Predictions of a model fitted to DFT (not simulated directly).

a-SiO2–P2O5–Na2O–GeO2 (57.7 mol% SiO2, 14.1 mol% P2O5, 14.1 mol% Na2O, 14.1 mol% GeO2); ML-r2SCAN with HSE06's shift (remark: a learned potential made the glass; this method failed a lab check); predicted Tauc gap: 5.9 eV
diamond(001)–Ta3Sb interface; ML-r2SCAN with HSE06 band edges (remark: this method failed a lab check); electron barrier: 3.9 eV
ordered Bi2Te1.5S1.5 in R3m, rhombohedral, (01-18) slab; ML-RPBE; adsorption energy of H by RPBE: 0.5 eV
crystalline Hf3AlC4 on a HfO2 substrate; ML-DFT-r2SCAN (remark: a learned potential made the glass); unrelaxed work of separation: 3.2 J/m²
a-Al0.89Si0.11O0.56N0.66; ML-r2SCAN with HSE06's shift (remark: a learned potential made the glass; this method failed a lab check); predicted Tauc gap: 4.3 eV
La3ZnSi2 in Cmcm, orthorhombic, (131) slab; ML-DFT-r2SCAN; work function: 3.0 eV
Ba2MgSbO6 in Fm-3m, neutral O vacancy, O-rich; ML-DFT-r2SCAN; formation energy: -0.1 eV
Zr4MoC4 in P4_12_12, tetragonal; ML-DFT-r2SCAN; resistivity at 300 K: 63 μΩ cm